Surrogate-model predictions

At the estimated r2SCAN+rVV10 level, the CuBSe<sub>2</sub>(101) (I-42d)/AlF<sub>3</sub>(0001) (R-3c) interface shows a work per unit area to separate the interface into two free surfaces of 0.48 J m⁻².
According to estimated r2SCAN+rVV10, the Ir<sub>2</sub>P(100) (Fm-3m)/CrB<sub>4</sub>(101) (Pnnm) interface has a work per unit area to separate the interface into two free surfaces of 4.93 J m⁻².
According to estimated r2SCAN+rVV10, the K<sub>3</sub>Sb(10-10) (P6<sub>3</sub>/mmc)/CaCrO<sub>4</sub>(110) (I4<sub>1</sub>/amd) interface has a work per unit area to separate the interface into two free surfaces of 0.57 J m⁻².
According to estimated r2SCAN+rVV10, the La(0001) (P6<sub>3</sub>/mmc)/PtSn<sub>2</sub>(111) (Fm-3m) interface has a work per unit area to separate the interface into two free surfaces of 2.27 J m⁻².
At the estimated r2SCAN+rVV10 level, the ZrTe(10-10) (P-6m2)/LaRh<sub>2</sub>(100) (Fd-3m) interface shows a work per unit area to separate the interface into two free surfaces of 1.9 J m⁻².
According to estimated r2SCAN+rVV10, the PtS<sub>2</sub>(0001) (P-3m1)/ZnPdF<sub>6</sub>(0001) (R-3) interface has a work per unit area to separate the interface into two free surfaces of 0.31 J m⁻².
At the estimated r2SCAN+rVV10 level, the GaP(100) (F-43m)/BiOBr(001) (P4/nmm) interface shows a work per unit area to separate the interface into two free surfaces of 0.37 J m⁻².
According to estimated r2SCAN+rVV10, the Sb<sub>2</sub>Te(0001) (P-3m1)/RbAgO(110) (I4/mmm) interface (remark: this method failed a lab check: work of separation) has a work per unit area to separate the interface into two free surfaces of 0.31 J m⁻².
At the estimated r2SCAN+rVV10 level, the TmAu(110) (Pm-3m)/CdUO<sub>4</sub>(010) (Cmmm) interface (remark: this method failed a lab check: work of separation) shows a work per unit area to separate the interface into two free surfaces of 2.43 J m⁻².
According to estimated r2SCAN+rVV10, the BaO(100) (Fm-3m)/SrS(100) (Fm-3m) interface has a work per unit area to separate the interface into two free surfaces of 0.43 J m⁻².
According to estimated r2SCAN+rVV10, the Ag(110) (Fm-3m)/BaI<sub>2</sub>(001) (Pnma) interface (remark: this method failed a lab check: work of separation) has a work per unit area to separate the interface into two free surfaces of 0.55 J m⁻².
According to estimated r2SCAN+rVV10, the Ta<sub>5</sub>B<sub>6</sub>(010) (Cmmm)/NbP(101) (I4<sub>1</sub>md) interface has a work per unit area to separate the interface into two free surfaces of 3.92 J m⁻².
According to estimated r2SCAN+rVV10, the TiAl(001) (P4/mmm)/IrGe<sub>4</sub>(10-11) (P3<sub>1</sub>21) interface has a work per unit area to separate the interface into two free surfaces of 3.85 J m⁻².
At the estimated r2SCAN+rVV10 level, the HoTl(111) (Pm-3m)/Hf(0001) (P6<sub>3</sub>/mmc) interface shows a work per unit area to separate the interface into two free surfaces of 2.71 J m⁻².
According to estimated r2SCAN+rVV10, the Pt<sub>2</sub>B(0001) (P6<sub>3</sub>/mmc)/MgCl<sub>2</sub>(0001) (P-3m1) interface (remark: this method failed a lab check: work of separation) has a work per unit area to separate the interface into two free surfaces of 0.34 J m⁻².
At the estimated r2SCAN+rVV10 level, P21/m TaSe3(001) on I41md TaAs(001) shows a work per unit area to separate the interface into two free surfaces of 2.7 J m⁻².